{"compound": "GeSi2S6(20-1) surface", "space_group": "C2/c, no. 15", "method": "an ML model of the study of adsorption in HSE06 (starting from r2SCAN+rVV10's structures)", "CO adsorption energy (HSE06) [eV]": -0.20}